Machine-learning estimates for real and hypothetical materials.

Calculations on Mg1 Mo2 O4 (#2) with ML-HSE yield a predicted band-gap energy of 1.40 eV.
With ML-r2SCAN+rVV10, we obtain for the (010) surface of Cs3PS4 (Pmn21) an E_vac − E_VBM of 3.82 eV.